# A fitted model's guesses

We ran ML-r2SCAN on Tutton salt Rb₂Mg(SeO₄)₂·6H₂O and found that its average electron effective mass is 0.61 mₑ.
When Ti₂SeS₆ (Pbcn, orthorhombic) is calculated with ML-r2SCAN+rVV10, the average electron effective mass is 1.22 mₑ.
We ran ML-r2SCAN+rVV10 on ScMoSbO₆ (Pna2₁, orthorhombic) and found that its average electron effective mass is 3.3 mₑ.
We ran ML-r2SCAN+rVV10 on Ba3Ra9Al6In2Sb16 (P-1) and found that its average electron effective mass is 0.67 mₑ.
We ran ML-r2SCAN+rVV10 on SnN₂I₂ (C2/m, monoclinic) and found that its average electron effective mass is 0.51 mₑ.
We ran ML-r2SCAN+U on Ca2ZrMoO6 (P21/c) and found that its average electron effective mass is 1.66 mₑ.
When Cs₂PdBr₂Cl₂ (Cmmm, orthorhombic) is calculated with ML-r2SCAN+rVV10, the average electron effective mass is 1.11 mₑ.
When Ag₂PtI₆ (R3̄, rhombohedral) is calculated with ML-r2SCAN+rVV10, the average electron effective mass is 1.27 mₑ.
When K₂SnO₂ (P1̄, triclinic) is calculated with ML-r2SCAN+rVV10, the average electron effective mass is 0.98 mₑ.
When CH₆Cl₆N₃Sb (P2₁/c, monoclinic) is calculated with ML-r2SCAN+rVV10, the average electron effective mass is 1.71 mₑ.
We ran ML-r2SCAN on Si₃Mo₂WO₁₅ (C2/c, monoclinic) and found that its average electron effective mass is 3.8 mₑ.
When Rb₂SmHf₂Br₅F₈ (I4mm, tetragonal) is calculated with ML-r2SCAN+rVV10, the average electron effective mass is 3.8 mₑ.
When Cs₂Li₆Sb₂Te (R3̄m, rhombohedral) is calculated with ML-r2SCAN+rVV10, the average electron effective mass is 0.42 mₑ.
We ran ML-r2SCAN+rVV10 on Mn₇H₄AgNO₂S₂ (P2₁/c, monoclinic) and found that its average electron effective mass is 1.07 mₑ.
When ZrTi2O5 (Cmcm) is calculated with ML-r2SCAN+U, the average electron effective mass is 2.9 mₑ.
When NpCl₃F (C2/m, monoclinic) is calculated with ML-r2SCAN+rVV10, the average electron effective mass is 9.9 mₑ.
We ran ML-r2SCAN+rVV10 on C8H8I2CuN4O8 (P1) and found that its average electron effective mass is 19.8 mₑ.
We ran ML-r2SCAN+rVV10 on KNa₂AsPdS₇ (I4/mcm, tetragonal) and found that its average electron effective mass is 0.88 mₑ.
We ran ML-r2SCAN+rVV10 on Ni₂Sn₄Cl₉F₃ (P1, triclinic) and found that its average electron effective mass is 12.7 mₑ.
When C₂₆H₂₄Cl₆V₂Se₂Pt (P1̄, triclinic) is calculated with ML-r2SCAN+rVV10, the average electron effective mass is 12.6 mₑ.
When TaO₂F (Imma, orthorhombic) is calculated with ML-r2SCAN, the average electron effective mass is 0.56 mₑ.
We ran ML-r2SCAN on Sr₂Ge₇O₁₆ (R3, rhombohedral) and found that its average electron effective mass is 0.38 mₑ.
We ran ML-r2SCAN+rVV10 on KBa₄Sr₃Bi₃Te₃ (R3, rhombohedral) and found that its average electron effective mass is 0.38 mₑ.
We ran ML-r2SCAN+rVV10 on LiMgInS₃ (Imm2, orthorhombic) and found that its average electron effective mass is 0.37 mₑ.